Sm2Nb2O7 (space group R3m, no. 160) by ML-r²SCAN => hole mass 1.60 m_e
La3Rh (space group Pnma, no. 62), neutral lanthanum vacancy, in the lanthanum-rich limit by ML-r²SCAN => formation energy 1.77 eV
Mg6Sn7Pt7 (space group Pmm2, no. 25) by ML-r²SCAN => bulk modulus 103 GPa
Na2Se(110) on LiO(0001) by ML-r2SCAN+rVV10 with HSE06 band edges => valence offset (film less substrate) 0.51 eV